Machine-learning estimates, not calculations

Calculations on tetragonal MgF2(100) on a monoclinic Sc2Si2O7(110) substrate with ML-r²SCAN+rVV10 yield a work of separation per unit area of 1 J/m². With ML-r²SCAN+rVV10, we obtain for hexagonal YSi2(10-11) on a hexagonal NiSb(10-10) substrate a work of separation per unit area of 1.4 J/m². Calculations on cubic PbF2(111) on a trigonal SrZn2As2(0001) substrate with ML-r²SCAN+rVV10 yield a work of separation per unit area of 0.9 J/m². With ML-r²SCAN+rVV10, we obtain for Pm-3m LiTl(100) on I41/a BaWO4(112) (remark: this method failed a lab check: work of separation) a work of separation per unit area of 0.9 J/m². Calculations on orthorhombic RuB2(001) on a MAX-phase Zr2InN(10-10) substrate with ML-r²SCAN+rVV10 yield a work of separation per unit area of 2.2 J/m². Calculations on Cmcm TiSi2(010) on Fm-3m Cs2ZrCl6(110) with ML-r²SCAN+rVV10 (remark: this method failed a lab check: work of separation) yield a work of separation per unit area of 0.5 J/m². With ML-r²SCAN+rVV10, we obtain for hexagonal NbN(10-11) on an orthorhombic Cu2SnTe3(121) substrate a work of separation per unit area of 2.3 J/m². With ML-r²SCAN+rVV10, we obtain for cubic Laves phase PrMg2(110) on a chalcopyrite AgAlTe2(110) substrate (remark: this method failed a lab check: work of separation) a work of separation per unit area of 1.7 J/m². Calculations on bct In(110) on a monoclinic NdPO4(010) substrate with ML-r²SCAN+rVV10 (remark: this method failed a lab check: work of separation) yield a work of separation per unit area of 0.4 J/m². With ML-r²SCAN+rVV10, we obtain for Sc(0001)/TaN(10−10) (tungsten carbide structure) (remark: this method has passed no lab check, and failed one on pairs that react) an interface separation energy of 3.9 J/m². Calculations on tetragonal CuAu(110) on an orthorhombic LaAsTe(001) substrate with ML-r²SCAN+rVV10 (remark: this method failed a lab check: work of separation) yield a work of separation per unit area of 1.4 J/m². Calculations on orthorhombic BeSiN2(010) on a hexagonal BaNiO3(11-20) substrate with ML-r²SCAN+rVV10 yield a work of separation per unit area of 1.7 J/m².